ML-r2SCAN+rVV10 gives monolayer α-In2Se3 (octahedral In down) on Ru(10-11) an ideal work of separation (unrelaxed) of 3.69 J m⁻². ML-r2SCAN+rVV10 predicts that monolayer BiOCl on Tl(10-10) has an ideal work of separation (unrelaxed) of 0.30 J m⁻². ML-r2SCAN+rVV10 gives the Os (10-10)/1L BiOCl contact an ideal work of separation (unrelaxed) of 0.63 J m⁻². ML-r2SCAN+rVV10 predicts that the CoSi2 (111)/1L antimonene contact has an ideal work of separation (unrelaxed) of 0.79 J m⁻². ML-r2SCAN+rVV10 gives the TiC (100)/1L HfS2 contact an ideal work of separation (unrelaxed) of 0.53 J m⁻². ML-r2SCAN+rVV10 gives monolayer Sb2Te3 on Ti2CCl2 an ideal work of separation (unrelaxed) of 0.22 J m⁻². ML-r2SCAN+rVV10 predicts that the Tl (0001)/1L BiOBr contact has an ideal work of separation (unrelaxed) of 0.34 J m⁻². ML-r2SCAN+rVV10 gives monolayer h-BN on Sb(0001) an ideal work of separation (unrelaxed) of 0.23 J m⁻². ML-r2SCAN+rVV10 gives the Mg (10-10)/1L MoSSe (S side down) contact an ideal work of separation (unrelaxed) of 0.71 J m⁻². ML-r2SCAN+rVV10 predicts that the Mg (10-10)/1L α-In2Se3 (octahedral In down) contact has an ideal work of separation (unrelaxed) of 2.40 J m⁻². ML-r2SCAN+rVV10 gives the Al (110)/1L MoSSe (S side down) contact an ideal work of separation (unrelaxed) of 0.75 J m⁻². ML-r2SCAN+rVV10 gives the AuAl2 (111)/1L Bi2Se3 contact an ideal work of separation (unrelaxed) of 0.94 J m⁻². ML-r2SCAN+rVV10 gives the Pt (111)/1L antimonene contact an ideal work of separation (unrelaxed) of 2.00 J m⁻². ML-r2SCAN+rVV10 gives the NiAl (110)/1L TiS3 contact an ideal work of separation (unrelaxed) of 1.10 J m⁻². ML-r2SCAN+rVV10 gives the Rh (110)/1L PtSe2 contact an ideal work of separation (unrelaxed) of 1.98 J m⁻². ML-r2SCAN+rVV10 predicts that monolayer MoS2 on NiSi2(110) has an ideal work of separation (unrelaxed) of 0.37 J m⁻². ML-r2SCAN+rVV10 gives the Cu (100)/1L SnSe contact an ideal work of separation (unrelaxed) of 1.19 J m⁻². ML-r2SCAN+rVV10 gives the Pt (100)/1L MoS2 contact an ideal work of separation (unrelaxed) of 1.68 J m⁻². ML-r2SCAN+rVV10 gives the RhTe2/1L InSe contact an ideal work of separation (unrelaxed) of 0.29 J m⁻². ML-r2SCAN+rVV10 predicts that the NbN (100)/1L α-In2Se3 (tetrahedral In down) contact has an ideal work of separation (unrelaxed) of 1.47 J m⁻². ML-r2SCAN+rVV10 predicts that the In (101)/1L WSe2 contact has an ideal work of separation (unrelaxed) of 0.39 J m⁻². ML-r2SCAN+rVV10 gives the Pt (110)/1L MoS2 contact an ideal work of separation (unrelaxed) of 1.75 J m⁻². ML-r2SCAN+rVV10 predicts that the Ti3C2Cl2/1L GaTe contact has an ideal work of separation (unrelaxed) of 0.21 J m⁻². ML-r2SCAN+rVV10 predicts that monolayer SnSe2 on Pb(110) has an ideal work of separation (unrelaxed) of 0.70 J m⁻². ML-r2SCAN+rVV10 gives the V (110)/1L MoS2 contact an ideal work of separation (unrelaxed) of 2.55 J m⁻². ML-r2SCAN+rVV10 gives monolayer GaTe on Y(0001) an ideal work of separation (unrelaxed) of 3.02 J m⁻². ML-r2SCAN+rVV10 predicts that the 1T-TaSe2/1L PbI2 contact has an ideal work of separation (unrelaxed) of 0.21 J m⁻². ML-r2SCAN+rVV10 gives the TiN (100)/1L MoSSe (S side down) contact an ideal work of separation (unrelaxed) of 0.82 J m⁻². ML-r2SCAN+rVV10 gives the Cu3Au (111)/1L ZrSe2 contact an ideal work of separation (unrelaxed) of 0.89 J m⁻². ML-r2SCAN+rVV10 gives the HfSiS/1L SnO contact an ideal work of separation (unrelaxed) of 0.25 J m⁻². ML-r2SCAN+rVV10 gives the Ru (10-10)/1L PtTe2 contact an ideal work of separation (unrelaxed) of 2.34 J m⁻². ML-r2SCAN+rVV10 gives monolayer GaTe on Rh(111) an ideal work of separation (unrelaxed) of 1.46 J m⁻².